Estimated by a model fitted to DFT

ML-estimated r2SCAN+rVV10 gives Pb(111) (Fm-3m) on an AlGaN2(010) (Pmc21) [wurtzite (10-10)] substrate (remark: this method failed a lab check: work of separation) a work of separation W_sep of 1.2 J/m2.
ML-estimated r2SCAN+rVV10 predicts that Ni3N(10-11) (P6322) on a RuAl(100) (Pm-3m) substrate has a work of separation W_sep of 5 J/m2.